Surrogate-model predictions

{"formula": "A-type La2O3", "case": "nearest-neighbour configuration of the P-on-O substitution and a vacancy left by a missing O atom", "xc": "ML-HSE06", "remark": "shallow levels aren't counted", "thermodynamic +5/+3 level above the valence band [eV]": 2.11}
{"formula": "silicon", "case": "1NN complex of a single Cr interstitial with one As atom in place of a host Si atom", "xc": "surrogate HSE06", "remark": "shallow levels aren't counted", "energy of the +1/0 transition above the valence band top [eV]": 1.1}
{"formula": "4H-SiC", "case": "Sb substituting for C beside Al at a Si site", "xc": "ML-predicted HSE06", "remark": "shallow levels aren't counted", "ε(+2/+1) − E_V [eV]": 0.18}
{"formula": "wurtzite BeO", "sg": "P63mc", "case": "K-on-Be substitution immediately neighbouring a vacancy left by a missing Be atom", "xc": "ML-HSE06", "remark": "shallow levels aren't counted", "transition level above valence band (0/-1) [eV]": 2.37}